Surrogate-model predictions

With surrogate r2SCAN+rVV10, we obtain for Cu (100) (Fm-3m)/ScGe2 (021) (Cmcm) a W_sep of 2.83 J m-2.